Surrogate-model predictions for materials that may not exist (not calculations):

crystal & theory & remark & electron barrier [eV] \\
\hline
monolayer WSSe (S side down) on Ti2CCl2 & ML-r2SCAN+rVV10 with HSE06 band edges & this method failed a lab check & 0.72 \\
Fe(110) on HfGeO4(001) (scheelite structure) & ML-r2SCAN+rVV10 with HSE06 band edges & - & 2.04 \\